Estimated by a model fitted to DFT

Pm-3m TbHg(100) on Pnma Ir3Si4(100) was studied in surrogate r²SCAN+rVV10, where its work of separation equals 3.55 J/m².
Within surrogate r²SCAN+rVV10, hexagonal ZrB2(10-11) on rhombohedral PtCoO2(11-20) is found to have a work of separation of 3.31 J/m².
cubic GaSb(100) on orthorhombic OsP2(101) was studied in surrogate r²SCAN+rVV10, where its work of separation equals 1.78 J/m².
Within surrogate r²SCAN+rVV10, Ba(110)/MoO2(010) (remark: this method has passed no lab check, and failed one on pairs that react) is found to have a work of separation of 2.31 J/m².
Within surrogate r²SCAN+rVV10, tetragonal Nb5Si3(100) on cubic ScNi2(110) is found to have a work of separation of 4.32 J/m².
Within surrogate r²SCAN+rVV10, cubic PdCu3(100) on orthorhombic Y3TaO7(010) (remark: this method failed a lab check: work of separation) is found to have a work of separation of 1.04 J/m².
Within surrogate r²SCAN+rVV10, Cu3Au(111) on Y-ended YB2(0001) (aluminium diboride structure) (remark: this method has passed no lab check, and failed one on pairs that react) is found to have a work of separation of 2.93 J/m².
cubic ScNi2(100) on cubic LaH2(111) was studied in surrogate r²SCAN+rVV10, where its work of separation equals 2.13 J/m².
orthorhombic KO(010) on cubic BP(100) was studied in surrogate r²SCAN+rVV10, where its work of separation equals 3.31 J/m².
P-62m Pt2Ge(10-10) on P213 RuGe(100) was studied in surrogate r²SCAN+rVV10 (remark: this method failed a lab check: work of separation), where its work of separation equals 3.09 J/m².
cubic DyH2(111) on orthorhombic SrCaGe(001) was studied in surrogate r²SCAN+rVV10 (remark: this method failed a lab check: work of separation), where its work of separation equals 0.93 J/m².
Within surrogate r²SCAN+rVV10, Pd(001) on SrF2(111) (fluorite structure) (remark: this method failed a lab check: a work of adhesion's change between two substrates) is found to have a work of separation of 0.62 J/m².
cubic SrHg(100) on hexagonal Pt2Si3(10-10) was studied in surrogate r²SCAN+rVV10, where its work of separation equals 2.19 J/m².
Within surrogate r²SCAN+rVV10, cubic YH2(111) on cubic ZrO2(111) (remark: this method failed a lab check: work of separation) is found to have a work of separation of 1.95 J/m².
Pnnm RuAs2(001) on 6H SiC(0001)B was studied in surrogate r²SCAN+rVV10, where its work of separation equals 3.43 J/m².
Pm-3m LaZn(111) on I4/mmm TiAl3(101) was studied in surrogate r²SCAN+rVV10, where its work of separation equals 2.78 J/m².
orthorhombic V2C(010) on tetragonal NbP(001) was studied in surrogate r²SCAN+rVV10, where its work of separation equals 4.45 J/m².
Within surrogate r²SCAN+rVV10, F-43m CdSe(110) on P-43n Ag3PO4(110) is found to have a work of separation of 0.79 J/m².
cubic LaRh2(111) on orthorhombic SiS2(100) was studied in surrogate r²SCAN+rVV10 (remark: this method failed a lab check: work of separation), where its work of separation equals 1.94 J/m².
CuZn(110)/NiGe(210) was studied in surrogate r²SCAN+rVV10 (remark: this method has passed no lab check, and failed one on pairs that react), where its work of separation equals 2.4 J/m².
cubic PbS(111) on trigonal CaZn2As2(0001) was studied in surrogate r²SCAN+rVV10, where its work of separation equals 0.48 J/m².
Within surrogate r²SCAN+rVV10, cubic SrHg(111) on cubic MgCu2(110) is found to have a work of separation of 1.89 J/m².
tetragonal Ti3Ge(110) on cubic Nb3Pt(110) was studied in surrogate r²SCAN+rVV10, where its work of separation equals 3.93 J/m².
Cu(111)/W-terminated W2B(001) was studied in surrogate r²SCAN+rVV10 (remark: this method has passed no lab check, and failed one on pairs that react), where its work of separation equals 4.38 J/m².
hexagonal TaSi2(10-10) on tetragonal Sr4As2O(001) was studied in surrogate r²SCAN+rVV10 (remark: this method failed a lab check: work of separation), where its work of separation equals 1.7 J/m².
P63/mmc Nd(0001) on P6/mmm BaAg5(11-21) was studied in surrogate r²SCAN+rVV10, where its work of separation equals 1.83 J/m².
P6322 Ni3N(11-21) on I4/mmm WSi2(001) was studied in surrogate r²SCAN+rVV10, where its work of separation equals 3.96 J/m².
Within surrogate r²SCAN+rVV10, orthorhombic PtGe2(101) on tetragonal WSi2(101) is found to have a work of separation of 2.65 J/m².
Within surrogate r²SCAN+rVV10, Fm-3m TbTe(100) on P4/mmm TiAlN2(001) [rock salt (100)] is found to have a work of separation of 1.06 J/m².
tetragonal IrO2(100) on cubic MgAu(110) was studied in surrogate r²SCAN+rVV10, where its work of separation equals 3.37 J/m².
Within surrogate r²SCAN+rVV10, orthorhombic Ag3Sn(001) on cubic NdCd(100) is found to have a work of separation of 2.23 J/m².
tetragonal Pt2Si(101) on cubic CaF2(110) was studied in surrogate r²SCAN+rVV10 (remark: this method failed a lab check: work of separation), where its work of separation equals 0.45 J/m².